Predictions of a model fitted to DFT (not simulated directly).

[ML-r2SCAN] Ca6Au5As (space group Immm): −Re(ε)/Im(ε) at a wavelength of 633 nm = 0.4
[ML-r2SCAN] AuGe3 (space group I4/mmm): −Re(ε)/Im(ε) at a wavelength of 633 nm = 1.0
[ML-r2SCAN] Co2Au3Zn3 (space group Immm): −Re(ε)/Im(ε) at a wavelength of 633 nm = 0.6
[ML-r2SCAN] Zn3Co4Si3Mo2 (space group P2/c): −Re(ε)/Im(ε) at a wavelength of 633 nm = 0.0
[ML-r2SCAN] Sr2Ca3Au2 (space group C2/m): −Re(ε)/Im(ε) at a wavelength of 633 nm = 1.2
[ML-r2SCAN] LaMn2Zn4 (space group I4/mmm): −Re(ε)/Im(ε) at a wavelength of 633 nm = 0.1
[ML-r2SCAN] SrLaAl2Si2 (space group P-3m1): −Re(ε)/Im(ε) at a wavelength of 633 nm = 0.0
[ML-r2SCAN] La4MoSe3 (space group I4/mmm): −Re(ε)/Im(ε) at a wavelength of 633 nm = 0.0
[ML-r2SCAN] Zr12In10Cu2Sn5Au4 (space group P2/m): −Re(ε)/Im(ε) at a wavelength of 633 nm = 0.0
[ML-r2SCAN] LaMgAu4Rh2 (space group Pnnm): −Re(ε)/Im(ε) at a wavelength of 633 nm = 0.1
[ML-r2SCAN] Mo2NbCu3 (space group Pmma): −Re(ε)/Im(ε) at a wavelength of 633 nm = 0.0
[ML-r2SCAN] Na6RhH8 (space group Fm-3m): −Re(ε)/Im(ε) at a wavelength of 633 nm = 0.1
[ML-r2SCAN+rVV10] Ta3STe8 (space group C2/m): −Re(ε)/Im(ε) at a wavelength of 633 nm = 0.0
[ML-r2SCAN] La12Co3In2 (space group I4/mmm): −Re(ε)/Im(ε) at a wavelength of 633 nm = 0.3
[ML-r2SCAN] In3Fe3Au2Al (space group P-62m): −Re(ε)/Im(ε) at a wavelength of 633 nm = 0.3
[ML-r2SCAN+D4] WTe5 (space group Cmcm): −Re(ε)/Im(ε) at a wavelength of 633 nm = 0.0